Values estimated by a neural network (not first-principles results):

We ran ML-r2SCAN+rVV10 on CaNpHgPCl₄ (space group Pmma) and found that its predicted electronic band gap is 0.76 eV.